Estimates, from a fitted model

Hi all, just a reminder that the ML-estimated band gap of Rb2Sn2Pd0.05Hg2.95S8 is 2.53 electronvolts.